Machine-learning estimates, not calculations

Within estimated r2SCAN, the +1 state of Ni(i) in Al2O3 [C2/m] (θ-phase) is found to have a migration barrier of 0.13 eV.
Within ML-estimated HSE06, diffusing Ti interstitials in the +2 charge state in SiC (3C) is found to have a rate-limiting migration barrier of 2.62 eV.
Zn in interstitial configuration with charge +2 in ZrO2 (monoclinic) was studied in ML-predicted r2SCAN, where its rate-limiting migration barrier equals 2.14 eV.